Machine-learning estimates, not calculations

| compound | theory | remark | work of separation [J/m^2] |
|---|---|---|---|
| R32 Ni3S2(10-11) on Fm-3m RbF(100) | estimated r2SCAN+rVV10 | this method failed a lab check: work of separation | 0.4 |
| cubic LaZn(110)/hexagonal MoP(10-10) interface | estimated r2SCAN+rVV10 | - | 2.9 |
| Fm-3m CoSi2(110) on Pm-3m PdCu3(111) | estimated r2SCAN+rVV10 | - | 3.4 |
| cubic TiC(100)/cubic Laves phase MgCu2(100) interface | estimated r2SCAN+rVV10 | - | 2.5 |
| cubic LaNi2(100)/orthorhombic SrGd2O4(001) interface | estimated r2SCAN+rVV10 | this method failed a lab check: work of separation | 1.4 |
| trigonal Ac2O3(01-11)/rhombohedral RbNdO2(0001) interface | estimated r2SCAN+rVV10 | - | 0.2 |
| face-centered cubic Pb(110)/tetragonal TiAl3(101) interface | estimated r2SCAN+rVV10 | - | 1.8 |
| CuZn(110) on ScPO4(100) | estimated r2SCAN+rVV10 | this method failed a lab check: a work of adhesion's change between two substrates | 0.6 |